Estimates, from a fitted model

# ML-estimated energy gap [electronvolts]; ML-estimated Debye temperature [K]; ML-estimated high-frequency permittivity
Sn3Mg5Yb4Cs6S20 2.6 211 4.3
YNaSe2 3.2 267 5.3
Ga4C3 1.6 522 9
Zn0.61Hg0.39Se 1.0 203 7.8
CoRb2CsO2 1.5 169 3.6
MoPr3I3O6 2.3 235 4.8
DySCl 3.5 227 4.4
HfS0.9Se1.1 1.5 206 7.9
Cs2V0.06Ti0.94Br2F4 2.2 151 2.6
RbSe2O6 3.8 229 3.0
Cs3Sm3Ge3Pd2Se16 1.5 171 6.2
K4Cu3As9S17 1.7 217 6.1
Gd2GeI0.5H1.5 0.73 264 11
InP0.9Sb0.1 1.1 286 10
CdSeF4 4.8 224 2.5
RbSe2Br5 2.2 117 4.4